{"compound": "Zn₃SeS₂", "space_group": "Imm2", "method": "ML-hybrid DFT (HSE06)", "predicted Eg [eV]": 2.94}
{"compound": "NbIr3", "space_group": "Pmmn", "system": "(001) surface", "method": "ML-DFT (r2SCAN)", "work function φ [eV]": 5.07}
{"compound": "C₂₃H₃₄O₃", "space_group": "P1", "method": "ML-DFT (r2SCAN)", "electronic dielectric constant": 2.50}
{"compound": "PtSc₂SrO₅", "space_group": "P4/mbm", "system": "interstitial O", "method": "ML-hybrid DFT (HSE06)", "remark": "further charges may be stable", "charge-state transition level (0/-1) referenced to the VBM [eV]": 1.31}
{"compound": "amorphous Ge53Ga29Mg18 oxide", "method": "ML-DFT (r2SCAN)", "remark": "a learned potential made the glass", "static dielectric constant": 9.1}
{"compound": "Nb₂ZnSr₃O₉", "space_group": "P-3m1", "method": "ML-TASK", "predicted Eg [eV]": 3.72}
{"compound": "amorphous Si₁₆.₂Ta₁₅.₈Sc₃.₂O₄₁.₅N₂₃.₄", "method": "ML-DFT (r2SCAN)", "remark": "a learned potential made the glass", "predicted gap with tail states [eV]": 2.55}
{"compound": "Ga6Ru5Au", "space_group": "Cmmm", "system": "(010) surface", "method": "an ML model of the study of adsorption in HSE06 (starting from r2SCAN's structures)", "HSE06 adsorption energy of H [eV]": -0.37}
{"compound": "ordered RbLiBa₀.₅Ca₀.₅ZrCl₈", "space_group": "P-1", "method": "ML-DFT (r2SCAN)", "predicted Eg [eV]": 4.03}
{"compound": "Ca₃Cs(0001) slab", "space_group": "P6₃/mmc", "method": "ML-r2SCAN+rVV10", "surface energy σ [J m-2]": 0.24}
{"compound": "RhCu₂Be₄Ba", "space_group": "P2/m", "system": "interchange of one Cu atom and one Be atom, charge: 0", "method": "ML-DFT (r2SCAN)", "ΔE for site exchange of a nearby atom pair [eV]": 0.08}
{"compound": "Hf₂BaO₅", "space_group": "C2/m", "system": "Hf-site Nb", "method": "ML-DD-RSH-CAM", "remark": "further charges may be stable", "charge-state transition level (+1/0) referenced to the VBM [eV]": 4.43}
{"compound": "In0.3125Ga0.6875As/AlAs0.1875Sb0.8125 on InP(001)", "method": "ML-HSE06 + spin-orbit coupling", "remark": "this method failed a lab check", "conduction band offset Ec(AlAs₀.₁₈₇₅Sb₀.₈₁₂₅) − Ec(In₀.₃₁₂₅Ga₀.₆₈₇₅As) [eV]": 0.84}
{"compound": "amorphous Ga21Te10Se69", "method": "an ML model of a learned potential", "mass density [g cm⁻³]": 4.58}
{"compound": "IrMgLa₃", "space_group": "P-1", "method": "ML-DFT (r2SCAN)", "ħω_p [eV]": 2.19}
{"compound": "amorphous Hf47Mg38Zr15 oxynitride with 41% N", "method": "ML-r2SCAN+rVV10", "remark": "a learned potential made the glass", "ΔE_form [eV atom⁻¹]": -2.61}
{"compound": "Rh(001) on a PbF₂(111) substrate", "method": "ML-r2SCAN+rVV10 with HSE06 band edges", "Schottky barrier to the conduction band [eV]": 2.75}
{"compound": "ordered Bi₂Zr₀.₈₇₅Ti₀.₁₂₅O₅", "space_group": "Cm", "method": "ML-DFT (r2SCAN)", "optical dielectric constant calculated with r2SCAN": 5.61}
{"compound": "CaFe₂Nb₂P₆O₂₄", "space_group": "R-3", "method": "ML-r2SCAN+U", "electron band mass [m_0]": 24.9}
{"compound": "AlAs(110) [F-43m] on a LuScO₃(100) [Pnma] substrate", "method": "ML-r2SCAN+rVV10", "remark": "this method failed a lab check", "work of separation [J m-2]": 1.76}
{"compound": "junction between InAs₁₋ₓSbₓ (x = 0.0625) and AlAs₁₋ₓSbₓ (x = 0.625), strained to InP (001)", "method": "ML-HSE06 + spin-orbit coupling", "remark": "this method failed a lab check", "valence band offset Ev(InAs₀.₉₃₇₅Sb₀.₀₆₂₅) − Ev(AlAs₀.₃₇₅Sb₀.₆₂₅) [eV]": 0.11}
{"compound": "Al₃CaTi", "space_group": "Cmcm", "method": "ML-DFT (r2SCAN)", "E_f [eV atom⁻¹]": -0.30}
{"compound": "Mg₃Te₂Se", "space_group": "Cc", "system": "Mg-site Li", "method": "ML-r2SCAN+rVV10 with HSE06 band edges", "remark": "further charges may be stable", "charge-state transition level (0/-1) referenced to the VBM [eV]": 0.87}
{"compound": "AlNa₂RbO₃", "space_group": "Pmmn", "system": "Na-site vacancy", "method": "ML-r2SCAN with HSE06 band edges", "remark": "further charges may be stable", "charge-state transition level (0/-1) referenced to the VBM [eV]": 1.41}
{"compound": "Zn₃TePo₂", "space_group": "Cc", "system": "interstitial Po, in the growth that favours it most", "method": "ML-r2SCAN+rVV10 with HSE06 band edges", "remark": "further charges may be stable", "defect formation enthalpy with the Fermi energy at midgap [eV]": 2.63}
{"compound": "amorphous Sr-Si-Al-O (cation ratio Sr:Si:Al = 54:33:13)", "method": "ML-DFT (r2SCAN)", "remark": "a learned potential made the glass", "predicted gap with tail states [eV]": 4.03}
{"compound": "amorphous Si65Ge25Zr10 oxide", "method": "ML-r2SCAN+rVV10", "remark": "a learned potential made the glass", "ΔE_form [eV atom⁻¹]": -2.71}
{"compound": "AlAs0.3125P0.6875/In0.25Al0.75As on Si0.1875Ge0.8125(001)", "method": "ML-HSE06 + spin-orbit coupling", "remark": "this method failed a lab check", "valence band offset Ev(AlAs₀.₃₁₂₅P₀.₆₈₇₅) − Ev(In₀.₂₅Al₀.₇₅As) [eV]": -0.49}
{"compound": "Na3MoO5", "space_group": "P42/ncm", "method": "ML-hybrid DFT (HSE06)", "electronic dielectric constant": 2.57}
{"compound": "TiSe₂ contact to PtTe₂ monolayer", "method": "ML-r2SCAN+rVV10", "unrelaxed separation energy per unit area [J m-2]": 0.30}
{"compound": "ZrNi₂Ga deposited on AlGaSb₂(110)", "method": "ML-DFT (r2SCAN)", "interface energy [J m-2]": 0.45}
{"compound": "SrNb2As2", "space_group": "I4/mmm", "method": "ML-DFT (r2SCAN)", "bulk modulus B [GPa]": 82}